ML estimates for real and hypothetical materials (not calculations)

Formula; Space group; Functional; Imaginary part of the interband dielectric function at 3 eV
GaCrN2; I-42d; ML-r2SCAN; 5.3
NiGe3; P63/mmc, no. 194; ML-r2SCAN; 18
BiSc2N; P63/mmc, no. 194; ML-r2SCAN; 10
Os3Pt4RhCa2; P-4m2, no. 115; ML-r2SCAN; 14
CuNiO; C2/m; ML-r2SCAN; 7.3
Mn2Co3Al3; Pmmm; ML-r2SCAN; 14
ZnIrMnV; F-43m, no. 216; ML-r2SCAN; 19
Ta3Co3As5; Pbam; ML-r2SCAN; 15